Estimated by a model fitted to DFT

Calculations on K at an interstitial site immediately neighbouring a single N interstitial in zinc-blende SiGe (an ordered alloy) with ML-estimated HSE06 yield a stabilization energy of the pair in K_i(+1) + N_i(-1) → K_i–N_i(0) of 0.88 eV.